Estimates for ideal, clean interfaces

Task: estimate the ML-r²SCAN+rVV10 result for IrAs3(110) on a MgTe2(110) substrate.
Answer: interfacial work of separation 1.27 J/m^2

Task: estimate the ML-r²SCAN+rVV10 result for RbO(001) on a CsICl2(12-32) substrate.
Answer: interfacial work of separation 0.32 J/m^2

Q: What does ML-r²SCAN+rVV10 give for YPt2(110) on a BaSiN2(010) substrate (remark: this method failed a lab check: work of separation)?
A: The interfacial work of separation is 1.59 J/m^2.

Task: estimate the ML-r²SCAN+rVV10 result for Pm-3m MgAu(111) on Fm-3m Li2Te(111) (remark: this method failed a lab check: work of separation).
Answer: interfacial work of separation 0.94 J/m^2

Task: estimate the ML-r²SCAN+rVV10 result for TaSb2(001) on a NiMnSb(111) substrate.
Answer: interfacial work of separation 2.83 J/m^2

Q: What does ML-r²SCAN+rVV10 give for TiB(001) on a FeAs2(101) substrate (remark: this method failed a lab check: work of separation)?
A: The interfacial work of separation is 3.7 J/m^2.

Task: estimate the ML-r²SCAN+rVV10 result for Cu(100) on a PbTe(100) substrate (remark: this method failed a lab check: work of separation).
Answer: interfacial work of separation 1.4 J/m^2

Task: estimate the ML-r²SCAN+rVV10 result for CuGaS2(110) on a Rh2S3(010) substrate.
Answer: interfacial work of separation 0.7 J/m^2

Task: estimate the ML-r²SCAN+rVV10 result for P4/nmm NdSF(001) on P-4m2 AlInAs2(001) [zincblende (100)].
Answer: interfacial work of separation 0.46 J/m^2

Q: What does ML-r²SCAN+rVV10 give for C2/m MgV2O6(10-1) on Fm-3m HfO2(111)?
A: The interfacial work of separation is 1.21 J/m^2.

Q: What does ML-r²SCAN+rVV10 give for Fm-3m NbN(100) on Cmce KO(010) (remark: this method failed a lab check: work of separation)?
A: The interfacial work of separation is 0.43 J/m^2.

Q: What does ML-r²SCAN+rVV10 give for V(110) on a KGa3(112) substrate (remark: this method failed a lab check: work of separation)?
A: The interfacial work of separation is 2.68 J/m^2.

Task: estimate the ML-r²SCAN+rVV10 result for Pt(110) on a K2PtCl6(110) substrate (remark: this method failed a lab check: work of separation).
Answer: interfacial work of separation 0.87 J/m^2

Task: estimate the ML-r²SCAN+rVV10 result for Nd(0001) on an AlPO4(0001) substrate (remark: this method failed a lab check: work of separation).
Answer: interfacial work of separation 2.03 J/m^2

Task: estimate the ML-r²SCAN+rVV10 result for Na(110) on a LiTl(110) substrate.
Answer: interfacial work of separation 0.78 J/m^2

Q: What does ML-r²SCAN+rVV10 give for Zr5Si3(10-10) on a Rb2Se(110) substrate (remark: this method failed a lab check: work of separation)?
A: The interfacial work of separation is 1.06 J/m^2.

Q: What does ML-r²SCAN+rVV10 give for Fm-3m Ir(110) on P63/mmc LiO(0001) (remark: this method failed a lab check: work of separation)?
A: The interfacial work of separation is 1.19 J/m^2.

Task: estimate the ML-r²SCAN+rVV10 result for CoGa(110) on a Co2Si(001) substrate.
Answer: interfacial work of separation 3.27 J/m^2

Task: estimate the ML-r²SCAN+rVV10 result for Pm-3m TbHg(110) on Pm-3m LaAlO3(110) (remark: this method failed a lab check: work of separation).
Answer: interfacial work of separation 1.96 J/m^2

Q: What does ML-r²SCAN+rVV10 give for a film of K(110) on VSi2(0001) (C40 type) (remark: this method has passed no lab check, and failed one on pairs that react)?
A: The interfacial work of separation is 0.81 J/m^2.

Q: What does ML-r²SCAN+rVV10 give for Pm-3m TiRe(110) on Fddd TiSi2(111)?
A: The interfacial work of separation is 4.11 J/m^2.

Q: What does ML-r²SCAN+rVV10 give for Fm-3m HfN(100) on P42/mnm TiO2(100) (remark: this method failed a lab check: work of separation)?
A: The interfacial work of separation is 1.95 J/m^2.

Task: estimate the ML-r²SCAN+rVV10 result for La10Si8O3(10-10) on an AlTaO4(001) substrate (remark: this method failed a lab check: work of separation).
Answer: interfacial work of separation 1.38 J/m^2

Task: estimate the ML-r²SCAN+rVV10 result for A15 W(100) on a MnAl(001) substrate.
Answer: interfacial work of separation 5.09 J/m^2

Q: What does ML-r²SCAN+rVV10 give for I41md NbP(103) on Fm-3m YH2(111)?
A: The interfacial work of separation is 2.02 J/m^2.

Task: estimate the ML-r²SCAN+rVV10 result for TmIn3(110) on an α-W(100) substrate.
Answer: interfacial work of separation 3.36 J/m^2

Q: What does ML-r²SCAN+rVV10 give for a film of CuZn(110) on TaN(11−20) (ε-TaN structure) (remark: this method has passed no lab check, and failed one on pairs that react)?
A: The interfacial work of separation is 1.86 J/m^2.

Task: estimate the ML-r²SCAN+rVV10 result for BiPO4(10-10) on a Rb2S5(001) substrate.
Answer: interfacial work of separation 0.51 J/m^2

Q: What does ML-r²SCAN+rVV10 give for LiPb(11-20) on a Si2N2O(110) substrate (remark: this method failed a lab check: work of separation)?
A: The interfacial work of separation is 1.68 J/m^2.

Task: estimate the ML-r²SCAN+rVV10 result for CoAl(110) on a Bi2GeO5(100) substrate (remark: this method failed a lab check: work of separation).
Answer: interfacial work of separation 1.98 J/m^2

Task: estimate the ML-r²SCAN+rVV10 result for α-W(111) on a SrMg2As2(0001) substrate (remark: this method failed a lab check: work of separation).
Answer: interfacial work of separation 2.87 J/m^2

Q: What does ML-r²SCAN+rVV10 give for LaNi2(110) on an AgCoO2(0001) substrate (remark: this method failed a lab check: work of separation)?
A: The interfacial work of separation is 3.84 J/m^2.